NiZnTe$_3$O$_8$ [C2] by ML-r2SCAN+U → CBM effective mass 3.0 m_e
TaLiSe$_2$ [P6$_3$/mmc] by ML-r²SCAN → CBM effective mass 0.52 m_e
PrLaC$_3$N$_6$ [Imm2] by ML-r2SCAN+rVV10 → CBM effective mass 1.15 m_e
VBaF$_6$ [C2/m] by ML-r2SCAN+U → CBM effective mass 14.2 m_e